orthorhombic CaAg(010) on a rhombohedral Sb₂Te₃(0001) substrate was studied in ML-r²SCAN+rVV10 with HSE06 band edges (remark: this method failed a lab check), where its electron Schottky barrier equals -0.32 eV.
Within ML-r²SCAN+rVV10 with HSE06 band edges, tetragonal WSi₂(001) on a hexagonal CdSe(11-20) substrate (remark: this method failed a lab check) is found to have an electron Schottky barrier of -0.11 eV.